compound  method  remark  work of separation (WoS) [J/m^2]
PbFCl-type LaSF (001)/tetragonal Co₂B (110) junction  ML-r²SCAN+rVV10  this method failed a lab check  1.96